Surrogate-model predictions

ML-estimated r2SCAN run on TaN (P-6m2), Zr on N moving with a neighbouring V_N, WC-type finished: diffusion barrier = 4.91 eV
surrogate HSE06 run on diamond cubic Si (Fd-3m), nearest-neighbour pair of an extra Mn atom between lattice sites and an extra Cu atom between lattice sites finished: equilibrium binding energy at the valence band's top = -0.31 eV
estimated HSE06 run on 4H-SiC, 1NN complex of an extra Fe atom between lattice sites with Ge occupying one Si site finished: binding energy associated with Ge_Si(0) + Fe_i(0) → Ge_Si–Fe_i(0) = 0 eV
ML-estimated r2SCAN run on ZrSiO4 (I41/amd), Sn migration by the interstitial mechanism, zircon-type, charge +4 finished: migration barrier = 1.23 eV
ML-estimated HSE06 run on hafnon, HfSiO4, Zn_Si substitutional defect as a nearest neighbour of a single Cu atom replacing Si (remark: shallow levels aren't counted) finished: E(+2/+1) − E_VBM = 0.1 eV
ML-predicted HSE06 run on monoclinic HfO2, tin atom occupying a hafnium site next to a nickel interstitial finished: binding energy (Fermi level at the conduction band's bottom) = 0.08 eV
ML-predicted r2SCAN run on Cu2O, 0 state of Mn atom at an interstitial site, cuprite finished: hopping barrier for long-range diffusion = 0.46 eV
estimated HSE06 run on wurtzite GaN, Mn_i defect next to an extra Ni atom between lattice sites (remark: shallow levels aren't counted) finished: (+3/+2) level measured from the valence band maximum = 0.92 eV
ML-r2SCAN run on CdTe (F-43m), Ta interstitial with charge +5, zinc-blende finished: kinetic barrier to long-range diffusion = 1.65 eV
ML-estimated HSE06 run on α-Al2O3, nearest-neighbour pair of a single Sn atom replacing Al and Ga at a site normally held by Al finished: energy released by the reaction Ga_Al(0) + Sn_Al(-1) → Ga_Al–Sn_Al(-1) = 0.14 eV
surrogate r2SCAN run on Ge, substitutional Sb on the Ge sublattice diffusing with a Ge vacancy in the +1 charge state, diamond-cubic finished: activation energy for migration = 0.98 eV
estimated r2SCAN run on ZrN, vacancy-mediated P_Zr (V_Zr partner), rock-salt finished: long-range migration barrier = 3.24 eV
ML-HSE06 run on rutile TiO2, nearest-neighbour configuration of the C_i defect and P on the O sublattice finished: binding energy (positive if they attract) (P_O(+3) + C_i(+4) → P_O–C_i(+7)) = 0.03 eV
ML-estimated r2SCAN run on Ta (Im-3m), vacancy-mediated Te diffusion, bcc, on Ta's site, paired with a vacancy of Ta finished: migration energy = 1.1 eV
ML-predicted HSE06 run on wurtzite ZnO, Te substituting for O immediately neighbouring the N_O substitutional defect finished: fixed-charge binding energy (q = +1) = 1.22 eV
estimated r2SCAN run on ZnTe (F-43m), iodine hopping via vacancies, zinc-blende, on Te's site, paired with a vacancy of Te, charge -1 finished: energy barrier for diffusion (excluding formation) = 2.18 eV
estimated HSE06 run on hexagonal La2O3 (P-3m1), Ag_La-Ga_La complex (remark: shallow levels aren't counted) finished: +1/0 level, VBM-referenced = 0.61 eV
estimated HSE06 run on α-quartz SiO2, nearest-neighbour pair of the Se_O substitutional defect and a single Ge atom replacing Si (remark: shallow levels aren't counted) finished: +2/+1 level, VBM-referenced = 0.52 eV
ML-estimated HSE06 run on w-AlN, nearest-neighbor pair of a Sn_Al substitution and boron substituting for aluminum finished: binding energy at E_F = the valence band's top = -0.33 eV
surrogate HSE06 run on C-type Sc2O3, nitrogen at an oxygen site paired with a Sr_Sc substitution (remark: shallow levels aren't counted) finished: location of ε(0/-1) above the valence band edge = 2.39 eV
ML-estimated HSE06 run on InGaZnO4 (P2/m), Li_Zn-Si_Zn complex, an ordered alloy finished: neutral complex dissociation energy = 3.25 eV
ML-estimated r2SCAN run on SnO2, Ge on interstitial sites in charge state +2, rutile finished: activation energy for migration = 1.11 eV
surrogate HSE06 run on monoclinic ZrO2, nearest-neighbour pair of the Al-on-Zr substitution and Mn substituting for Zr (remark: shallow levels aren't counted) finished: distance of the -3/-4 level below the conduction band = 0.03 eV
estimated HSE06 run on HfZrO4, Cr atom at an interstitial site, q = +1, ordered ferroelectric finished: activation energy for migration = 2.34 eV